Surrogate-model predictions

3C-SiC, B on the C site next to an extra, interstitial N atom by surrogate HSE06 -> complex binding energy, B_C(-1) + N_i(+1) → B_C–N_i(0) 1.8 eV